A fitted model's guesses (not calculations).

[ML-r²SCAN] YNiC (space group P42/mmc, tetragonal): interband ε2 (0.75 eV) = 19